At the ML-r2SCAN+rVV10 level, CsEuTaIn3S4 (space group R-3m) shows a log moment slope with log volume of 0.0.

At the ML-DFT (r2SCAN) level, Cs7Rb2NaAu10 (space group P1) shows a volume of 39 Å³ per atom.

At the ML-hybrid DFT (HSE06) level, the (011) surface of Cs2Zn3S4 (space group Ibam) (from the bulk band edges) shows an electron affinity of 1.6 eV.

At the ML-DFT (r2SCAN) level, Ni2PdSe4 (space group Imma) shows a states at the Fermi level of 0.48 per eV per atom.

At the ML-DFT (r2SCAN) level, LaMg (space group Pm-3m) shows a colour CIELAB (L*) of 82.

According to ML-DFT (r2SCAN), Au4Zn2Si (space group R-3m) has an interband ε2 (1 eV) of 55.

At the ML-r2SCAN+U level, Cs2U3HfO12 (space group R-3m) (T = 300 K) shows a lattice thermal conductivity (c) of 1.2 W/(m K).

According to ML-DFT (r2SCAN), Sr2MgRh4Al3 (space group P-4m2) has a bulk over shear modulus of 2.5.

At the ML-DFT (r2SCAN) level, LaAu4Pt (space group F-43m) shows an interband ε2 (2 eV) of 17.

At the ML-DFT (r2SCAN) level, Ge2CoAgN (space group P4/mmm) shows an elastic constant (C13) of 74 GPa.

At the ML-DFT (r2SCAN) level, Ca2Cu3Li (space group Imm2) shows a unscreened plasma energy of free electrons of 5.0 eV.

According to ML-hybrid DFT (HSE06), Hg_i in KHg3O2 (space group R-3m) (remark: further charges may be stable) has a transition level below conduction band (+1/0) of 0.4 eV.

At the ML-r2SCAN with HSE06's shift level, a-Al30.7Si6.4Na2.8O60.2 (remark: a learned potential made the glass; this method failed a lab check) shows a refractive index at 633 nm of 1.62.

According to ML-r2SCAN shifted to the HSE06 gap, MgO2 (space group Cmcm) has an efficiency of an ideal solar cell 0.5 μm thick by direct absorption of 0 %.

At the ML-r2SCAN+U shifted to the HSE06 gap level, RaCrF4 (space group I4/mcm) shows a direct absorption at 589 nm of 0 per μm.

At the ML-r2SCAN+rVV10 shifted to the HSE06 gap level, C11H16P4O (space group C2) shows a refractive index at long wavelengths of 1.8.